# Predictions of a model fitted to DFT for materials that may not exist (not first-principles results)

ML-r2SCAN run on Ca2 I1 Li1 O6 (space group Fm-3m) finished: electron density of states mass = 0.65 m_e
ML-r2SCAN run on As1 La1 Mn1 O1 (space group P4/nmm) finished: electron density of states mass = 5.5 m_e